Surrogate-model predictions for known or invented materials:

Task: estimate the ML-HSE06 hybrid DFT result for Cs6Cd3Te2S4 [Pbca].
Answer: estimated Eg 2.64 eV

Task: estimate the ML-r2SCAN meta-GGA result for Nb3Au on amorphous HfO2 (remark: a learned potential made the glass; this method failed a lab check).
Answer: effective work function 3.85 eV

Q: What does ML-r2SCAN with HSE06 band edges give for V_N in tetragonal CaGa2SiN4 [I-42m, tetragonal] (remark: further charges may be stable)?
A: The charge-state transition level (1-/0) referenced to the VBM is 3.22 eV.

Task: estimate the ML-r2SCAN with HSE06 band edges result for Ga_i in orthorhombic InGaP2 [Pbcm, orthorhombic] (remark: further charges may be stable).
Answer: charge-state transition level (0/1+) referenced to the VBM 1.68 eV